Properties predicted by machine learning for possibly hypothetical materials (not first-principles results):

Calculations on Cs2CaCdBr6 [P-3m1, No. 164] with ML-r2SCAN+rVV10, without spin-orbit coupling yield an electron effective mass m* of 0.45 m_e.

With ML-r2SCAN, we obtain for TlSeO3Br [R-3m, No. 166] an electron effective mass m* of 0.78 m_e.

Calculations on Rb2SiTe3O12 [R-3m, No. 166] with ML-r2SCAN yield an electron effective mass m* of 0.37 m_e.

With ML-r2SCAN+U, we obtain for Ta3V4Zn8SbO24 [C2/c, No. 15] an electron effective mass m* of 10.3 m_e.

With ML-r2SCAN+rVV10, we obtain for CH7CuN9 [P63/m, No. 176] an electron effective mass m* of 12.8 m_e.

With ML-r2SCAN+rVV10, we obtain for Na2LiVSe4 [Immm, No. 71] an electron effective mass m* of 1.72 m_e.

Calculations on Pb2LuTaO6 [Pnma, No. 62] with ML-r2SCAN+rVV10 yield an electron effective mass m* of 0.53 m_e.

Calculations on NaScGe2S6 [C2/c, No. 15] with ML-r2SCAN+rVV10 yield an electron effective mass m* of 1.23 m_e.

Calculations on BaCaMgTeO6 [F-43m, No. 216] with ML-r2SCAN yield an electron effective mass m* of 0.42 m_e.

With ML-r2SCAN+rVV10, we obtain for SrMgPa4Se12 [P-31m, No. 162] an electron effective mass m* of 13.5 m_e.

With ML-r2SCAN+rVV10, we obtain for Ag2SnH6 [R-3, No. 148] an electron effective mass m* of 0.43 m_e.

Calculations on Ba2LaNpO6 [P21/c, No. 14] with ML-r2SCAN yield an electron effective mass m* of 22.4 m_e.

Calculations on SrCd4O5 [I4/m] with ML-r2SCAN yield an electron effective mass m* of 0.197 m_e.

Calculations on LaAlS3 [C2/c] with ML-r2SCAN+rVV10 yield an electron effective mass m* of 1.59 m_e.

Calculations on Rb2CsTaSe4 [I-42m, No. 121] with ML-r2SCAN+rVV10 yield an electron effective mass m* of 1.12 m_e.

With ML-r2SCAN+rVV10, we obtain for Rb2Ba3Ca3Sb10 [P1] an electron effective mass m* of 0.54 m_e.

Calculations on Ba3Ni2O8 [P-1, No. 2] with ML-r2SCAN+U yield an electron effective mass m* of 8.1 m_e.

Calculations on Cs8Zn11GeS16 [P1] with ML-r2SCAN yield an electron effective mass m* of 1.23 m_e.

With ML-r2SCAN, we obtain for KGeB3 [R-3m, No. 166] an electron effective mass m* of 0.45 m_e.

Calculations on apatite-type Sr5V3O12F with ML-r2SCAN yield an electron effective mass m* of 17.6 m_e.

With ML-r2SCAN+rVV10, we obtain for B11H7Cl2NSe [P1, No. 1] an electron effective mass m* of 3.4 m_e.

With ML-r2SCAN, we obtain for Ba2Ra3Ga10O20 [P63] an electron effective mass m* of 0.36 m_e.

With ML-r2SCAN+U, we obtain for GaNbMoO6 [C2/c, No. 15] an electron effective mass m* of 2.05 m_e.

Calculations on Cs2TcBr5F [I4mm] with ML-r2SCAN+rVV10 yield an electron effective mass m* of 11.0 m_e.

With ML-r2SCAN, we obtain for Gd3RuO6 [P21/c, No. 14] an electron effective mass m* of 9.4 m_e.

Calculations on Ge8H4Cu2BrN5 [P212121] with ML-r2SCAN+rVV10 yield an electron effective mass m* of 0.74 m_e.

Calculations on C7H13B3O3 [P21, No. 4] with ML-r2SCAN+rVV10 yield an electron effective mass m* of 5.5 m_e.

With ML-r2SCAN, we obtain for ZnSc5GaAl4O16 [Pm, No. 6] an electron effective mass m* of 1.91 m_e.

With ML-r2SCAN+rVV10, we obtain for Li2PbPaBr8 [P-1, No. 2] an electron effective mass m* of 15.6 m_e.

Calculations on AlPaCrO5 [P21/c, No. 14] with ML-r2SCAN+U yield an electron effective mass m* of 11.7 m_e.

Calculations on NH4In4IBr4 [P21/m] with ML-r2SCAN+rVV10 yield an electron effective mass m* of 0.38 m_e.

With ML-r2SCAN+rVV10, we obtain for LiSb2(PO4)3 [P21/c, No. 14] an electron effective mass m* of 1.38 m_e.